Surrogate-model predictions for known or invented materials (not calculations)

- In$_4$ZnAs$_4$Se in Cc: ML-r²SCAN electronic permittivity by r2SCAN 11.7
- Rb2TaNbB4O12 in I-4m2, no. 119: ML-HSE electronic permittivity 2.98
- Tm$_4$SrBa$_2$O$_9$ in R3: ML-HSE electronic permittivity 3.71
- Mg$_2$Si$_2$As$_3$N in P2/m: ML-r²SCAN electronic permittivity by r2SCAN 8.4
- Cu4Mo2Pt2WO12 in P-1: ML-r2SCAN and PBEsol+U electronic permittivity 12.5
- Hg$_4$Be$_2$Se$_3$S$_{12}$ in C2: ML-HSE electronic permittivity 6.32
- Pa$_2$K$_2$O$_5$F$_2$ in I4/mmm: ML-r²SCAN electronic permittivity by r2SCAN 3.16
- Tb$_7$NdO$_{12}$ in I2$_1$2$_1$2$_1$: ML-r²SCAN electronic permittivity 3.84